ML estimates for known or invented materials (not first-principles results).

Calculations on 1L antimonene supported on NiSi2(111) with ML-r2SCAN+rVV10 with HSE06 band edges (remark: this method failed a lab check) yield a Schottky barrier to the conduction band of 0.89 eV.

With ML-r2SCAN+rVV10 with HSE06 band edges, we obtain for 1L h-BN supported on PdBi2 (remark: this method failed a lab check) a Schottky barrier to the conduction band of 2.48 eV.